Machine-learning estimates, not calculations

The complex formed by Na in an interstitial position and K in an interstitial position in monoclinic zirconia [P21/c] was studied in ML-predicted HSE06, where its complex binding energy (energy cost of separating the pair) for K_i¹⁺ + Na_i¹⁺ → (K_i-Na_i)²⁺ equals -0.02 eV.

The complex formed by Cl in an interstitial position and a P-on-As substitution in ZB gallium arsenide was studied in surrogate HSE06, where its complex binding energy (energy cost of separating the pair) for neutral defects equals 0.3 eV.

Within ML-estimated HSE06, the complex formed by Fe in an interstitial position and a La-on-Hf substitution in monoclinic hafnium oxide [P21/c] is found to have a complex binding energy (energy cost of separating the pair) for La_Hf¹⁻ + Fe_i²⁻ → (La_Hf-Fe_i)³⁻ of 0.06 eV.

Within ML-estimated HSE06, the complex formed by interstitial C and a substitutional Bi atom in diamond (carbon) is found to have a complex binding energy (energy cost of separating the pair) for Bi_C¹⁻ + C_i¹⁻ → (Bi_C-C_i)²⁻ of 2.92 eV.

The complex formed by Cr in an interstitial position and a substitutional Mo atom in silicon-I was studied in estimated HSE06, where its complex binding energy (energy cost of separating the pair) for EF = Ev + Eg/2 equals 0.42 eV.

The complex formed by Fe in an interstitial position and a Ta-on-Si substitution in β-silicon nitride [P63/m] was studied in ML-HSE06, where its complex binding energy (energy cost of separating the pair) for p-type limit, EF = Ev equals -0.97 eV.

Within ML-predicted HSE06, P on Si's site next to interstitial Fe in α-quartz SiO2 [P3221] is found to have a complex binding energy (energy cost of separating the pair) for P_Si¹⁺ + Fe_i⁰ → (P_Si-Fe_i)¹⁺ of 0.35 eV.

The complex formed by an I-on-O substitution and a Be-on-Al substitution in α-alumina [R-3c] was studied in estimated HSE06, where its complex binding energy (energy cost of separating the pair) for Be_Al⁰ + I_O¹⁺ → (Be_Al-I_O)¹⁺ equals 2.03 eV.

Within ML-estimated HSE06, B on Si's site next to In on Si's site in HfSiO4 [I41/amd] is found to have a complex binding energy (energy cost of separating the pair) for neutral defects of 1.17 eV.

Interstitial H next to interstitial H in cubic Y2O3 [Ia-3] was studied in ML-HSE06, where its complex binding energy (energy cost of separating the pair) for H_i¹⁻ + H_i¹⁻ → (H_i-H_i)²⁻ equals -0.29 eV.

Sr on Hf's site next to W on Hf's site in HfZrO4 [Pc] (an ordered alloy) was studied in ML-HSE06, where its complex binding energy (energy cost of separating the pair) for neutral defects equals 5.05 eV.

Ge on In's site next to Ta on Zn's site in InGaZnO4 [P2/m] (an ordered alloy) was studied in surrogate HSE06, where its complex binding energy (energy cost of separating the pair) for n-type limit, EF = Ec equals -0.21 eV.